Surrogate-model predictions

polar orthorhombic HfO2, Re occupying one Hf site with Be at a site normally held by Hf as its nearest neighbour | ML-estimated HSE06 | binding energy (positive if they attract) (Be_Hf(-2) + Re_Hf(-4) → Be_Hf–Re_Hf(-6)) -0.83 eV
HfZrO4 (Pc), sulfur in place of one oxygen atom next to a Si_Zr substitution, an ordered alloy | surrogate HSE06 | binding energy (positive if they attract) (between neutral defects) 1.6 eV
2H-WSe2 (P63/mmc), 1NN complex of the Mg-on-W substitution with As at a site normally held by W | estimated HSE06 | complex binding energy for total charge 0 0.67 eV
rutile TiO2, first-neighbour pair formed by the Ni interstitial and a single Te atom replacing O | ML-predicted HSE06 | binding energy of the 0 complex 0.27 eV